Machine-learning estimates, not calculations

Task: estimate the ML-r2SCAN result for Nb migration by the vacancy mechanism in Al2O3 in R-3c (corundum, on Al's site, paired with a vacancy of Al, charge -1).
Answer: migration barrier 2.75 eV

Q: What does ML-estimated r2SCAN give for Se migration by the interstitial mechanism in TiO2 in I41/amd (anatase, charge +2)?
A: The migration barrier is 1.46 eV.